Machine-learning estimates, not calculations

- baddeleyite-type HfO2, Lu at a Hf site next to N substituting for O: surrogate HSE06 (remark: shallow levels aren't counted) (+4/+3) level measured from the valence band maximum 0.73 eV
- wurtzite AlN, Ga-on-Al substitution in the first coordination shell of the Fe interstitial: ML-estimated HSE06 (remark: shallow levels aren't counted) energy of the +2/+1 transition above the valence band top 1.21 eV
- 3C-SiC, 1NN complex of Ge on the Si sublattice with Bi occupying one C site: surrogate HSE06 complex binding energy for total charge 0 -0.07 eV
- MgO (Fm-3m), Ga on Mg's site next to interstitial vanadium (V, which isn't a vacancy): ML-hybrid DFT (HSE06) complex binding energy for (Ga<sub>Mg</sub>–vanadium<sub>i</sub>)<sup>+</sup> formed from Ga<sub>Mg</sub><sup>+</sup> + vanadium<sub>i</sub><sup>0</sup> (isolated defects minus complex) 0.91 eV
- α-quartz SiO2 (P3221), one C atom in place of a host Si atom and substitutional Ca on the Si site side by side: ML-estimated HSE06 binding energy for C_Si(+1) + Ca_Si(+1) → C_Si–Ca_Si(+2) 1.44 eV
- wurtzite GaN, Cu_i-F_i pair: ML-predicted HSE06 binding energy (Fermi level at the valence band's top) -0.14 eV
- θ-Al2O3 (C2/m), one Zn atom in place of a host Al atom as a nearest neighbour of the H interstitial: surrogate HSE06 (remark: shallow levels aren't counted) 0/-2 level, VBM-referenced 5.03 eV
- Y2O3 (Ia-3), vanadium migration by the interstitial mechanism, bixbyite, charge +1: surrogate r²SCAN migration barrier 1.58 eV
- elemental silicon, defect pair of a vanadium interstitial defect and substitutional antimony: surrogate HSE06 hybrid DFT (remark: shallow levels aren't counted) trap level E_t − E_v (+/0) 0.95 eV
- hafnon (HfSiO4), Ag_Si-In_Si pair: estimated HSE06 binding energy associated with Ag_Si(-3) + In_Si(-1) → Ag_Si–In_Si(-4) -0.93 eV
- ZnO, interstitial Co atoms in charge state +3, wurtzite: estimated HSE06 hopping barrier for long-range diffusion 1.19 eV
- diamond-cubic Ge, C on Ge's site next to Zn on Ge's site: ML-HSE06 binding energy for E_F pinned at the valence band's top 0.4 eV
- baddeleyite (ZrO2), F on O's site next to interstitial N: ML-predicted HSE06 binding energy (attraction positive) for F_O(0) + N_i(-2) → F_O–N_i(-2) 0.97 eV
- InP (F-43m), migration of interstitial chromium, zinc-blende, charge +3: estimated HSE06 migration energy 1.49 eV
- anatase TiO2, phosphorus substituting for oxygen next to yttrium replacing a titanium atom: ML-predicted HSE06 binding energy (positive if they attract) (P_O(+3) + Y_Ti(-1) → P_O–Y_Ti(+2)) 0.44 eV